These calculated values have been blurred a little, so none is exact

Calculations on Mg_i migration in zircon-type ZrSiO4 (doubly positive) with approximate r²SCAN yield a migration barrier along [0 0 1] of 0.4 eV. With approximate r²SCAN, we obtain for Sb_i migration in 4H-SiC (triply positive) an E_mig within the (0 0 1) plane of 3.4 eV. Calculations on O-vacancy-assisted migration of O-site S in garnet Al5Y3O12 (net charge 0) with approximate r²SCAN (remark: At the highest saddle the closed shell isn't the lowest electronic state) yield a migration barrier along [1 -1 -1] of 3.06 eV. With approximate r²SCAN, we obtain for S_i migration in α-quartz SiO2 (doubly negative) a migration barrier along [0 0 1] of 0.64 eV. Calculations on Sb_i migration in ordered zinc-blende GaInAs2 (singly positive) with approximate r²SCAN (remark: The search reached its limit of time before it had tried every likely hop, so a lower path is likelier than usual) yield a migration barrier along [1 0 0] of 0.53 eV. Calculations on Zr_i migration in polar orthorhombic HfO2 (doubly positive, unpaired electrons: 2) with approximate r²SCAN (remark: The search reached its limit of time before it had tried every likely hop, so a lower path is likelier than usual; r2SCAN's barrier changed by +0.51 eV from the smaller supercell to the larger, so it may not be converged in the cell's size; If the spin changes on the way, to 0 unpaired electrons, the barrier in r2SCAN could be as low as 2.00 eV; If the spin changes on the way, to 0 unpaired electrons, the barrier in HSE06 could be as low as 2.05 eV) yield an E_mig within the (0 1 0) plane of 2.28 eV. With approximate r²SCAN, we obtain for S migration by the vacancy mechanism in In2O3 (Ia-3) (bixbyite, on O's site, paired with a vacancy of O, charge +2) a three-dimensional migration energy of 2.54 eV. With approximate r²SCAN, we obtain for Ag migration by the interstitial mechanism in Cu2O (Pn-3m) (cuprite, charge +1) (remark: The lowest form's or the saddle's largest moves, in the smaller cell and then in HSE06, add up to over 0.8 Å, so HSE06's value is less sure) a three-dimensional migration energy of 0.03 eV. Calculations on P_i migration in zinc-blende GaSb (singly positive) with approximate r²SCAN yield a three-dimensional migration energy of 0.84 eV. Calculations on Sn migration by the interstitial mechanism in Ge (Fd-3m) (diamond-cubic, charge 0) with approximate r²SCAN (remark: The lowest form's or the saddle's largest moves, in the smaller cell and then in HSE06, add up to over 0.8 Å, so HSE06's value is less sure) yield a three-dimensional migration energy of 0.85 eV. Calculations on C migration by the interstitial mechanism in TiSi2 (Fddd) (C54) with approximate r²SCAN yield a migration barrier along [1 0 0] of 0.98 eV. With approximate HSE, we obtain for Be_i migration in rutile GeO2 (doubly positive) a migration barrier along [0 0 1] of 0.66 eV. With approximate r²SCAN, we obtain for Ti_i migration in rock-salt MgO (doubly positive, unpaired electrons: 2) (remark: In r2SCAN a form with the displaced host atom further from the guest, or the host further rearranged, lies up to 0.2 eV below the lowest compact form) a three-dimensional migration energy of 0.64 eV. Calculations on Cu-vacancy-assisted migration of Cu-site Ge in fcc Cu with approximate r²SCAN yield a three-dimensional migration energy of 0.8 eV. With approximate HSE, we obtain for Be migration by the interstitial mechanism in YOF (R-3m) (rhombohedral, charge +2) an E_mig within the (0 0 1) plane of 0.74 eV. Calculations on As_i migration in anatase TiO2 (net charge +5) with approximate r²SCAN yield a three-dimensional migration energy of 1.47 eV.